Properties predicted by machine learning (not first-principles results).

With ML-r2SCAN+rVV10, we obtain for Ir4Os2Mo2TiAg3 (space group P-3m1, #164) an average volume per atom of 15.2 A^3/atom.
Calculations on GaCuTeSe (space group Cc, #9) with ML-r2SCAN meta-GGA yield a largest longitudinal piezoelectric charge coefficient of 1.2 pC/N.
With ML-HSE06 hybrid DFT, we obtain for Al2SrSi2O8 (space group P-3, #147) an estimated E_g^dir of 6.72 eV.
Calculations on AuSnTi (space group P4/nmm, #129) with ML-r2SCAN meta-GGA yield an imaginary dielectric function ε_2 (interband only) at 2 eV of 23.9.
With ML-r2SCAN+rVV10, we obtain for a rhombohedral Ba3W2O9(01-12)/orthorhombic BaMgF4(010) stack an interface dipole Δ of -0.08 eV.
Calculations on SiCu4Al5 (space group Pm-3m, #221) with ML-r2SCAN meta-GGA yield a bulk modulus (K) of 121 GPa.
With ML-r2SCAN+U, we obtain for BaGa2P4O14 (space group C2/c, #15) a bulk modulus (K) of 75 GPa.
With ML-r2SCAN+rVV10, we obtain for B14H12CoSe4O5 (space group C2/m) a valence-band separation E_v1 − E_v2 within the VBM spin channel of 0.162 eV.
With ML-r2SCAN+rVV10, we obtain for ZrCl (space group R-3m, #166) a calculated density of 4.69 g cm⁻³.
Calculations on Al4Sr4Ba5 (space group I4/m, #87) with ML-r2SCAN meta-GGA yield a ρ·λ of 43.0 ×10⁻¹⁶ Ω m².
Calculations on DyHgK2F8 (space group P-1, #2) with ML-r2SCAN shifted to the HSE06 gap yield a zero-frequency electronic refractive index of 1.61.
With ML-r2SCAN meta-GGA, we obtain for VZn2Ni5Pt12 (space group C2/m) a universal anisotropy of 0.43.